Estimates, from a fitted model

# ML-estimated C_12 [GPa]
SrSb₃ (Pm-3m) = 30.6
CdNi₂P = 105
Sr₅As₃ = 23.4
Ir₀.₆₉Pd₀.₃₁ = 218
TeF₆ = 4.23
AsSe₄Rh = 22.4
Cd₂Sn = 36.7
LaSnBO5 = 100